Read every value below as a machine-learned estimate of what the stated method would give, not as a calculation or measurement. Some random noise has been added.

The ML-predicted HSE06 binding energy (energy released when two neutral defects form a neutral pair) for one Bi atom in place of a host Si atom paired with substitutional H on the Ge site at nearest-neighbour distance in SiGe is 2.4 eV.
In ML-predicted HSE06, the binding energy (energy released when two neutral defects form a neutral pair) associated with a pair of adjacent defects in Si comprising the Ag_i defect and Zn at an interstitial site is 0.50 eV.
The ML-predicted HSE06 result for the total binding energy of a monovacancy with three Se and one Sn substituted in its first shell in germanium (remark: all defects neutral) is 7.1 eV.
In this work, the incremental interstitial binding energy for a vacant site bordered by four B in substitutional positions in germanium with interstitial Au attached (remark: all defects neutral) at the ML-predicted HSE06 level is 4.23 eV.
The short answer is that the ML-predicted HSE06 pair binding strength (energy by which the neutral pair lies below its separate neutral constituents) for a substitutional Sr atom and a single Ge atom replacing Si side by side in silicon is about 0.07 eV.
The ML-predicted HSE06 number for the interstitial trapping energy (energy before capture minus energy after, neutral charge states throughout) of interstitial Co held at a vacant site bordered by two Be in substitutional positions in Si (Fd-3m) is 2.58 eV.
ML-predicted HSE06 interstitial trapping energy (energy before capture minus energy after, neutral charge states throughout) for the complex formed when one C atom in an interstitial position joins the vacancy-centred Sn2V cluster in silicon: 5.2 eV.
Using ML-predicted HSE06, we find that the neutral-pair binding energy for one Cl atom in place of a host Ge atom paired with a single Se atom replacing Ge at nearest-neighbour distance in Ge (Fd-3m) is about 1.7 eV.
Question: For a pair of adjacent defects in SiGe (F-43m) comprising vanadium at an interstitial site and a single Pt atom replacing Si, what is the pair dissociation energy (energy needed to split the neutral pair into isolated neutral defects) in ML-predicted HSE06? Answer: 1.8 eV.
Going by ML-predicted HSE06, the pair binding energy (energy of the isolated neutral defects minus that of the neutral pair) for an extra Co atom between lattice sites next to one Re atom in place of a host Si atom in silicon should be 1.76 eV.
For the neutral complex binding energy of interstitial Pt and Ag substituting for Si side by side in silicon, ML-predicted HSE06 yields 1.4 eV.
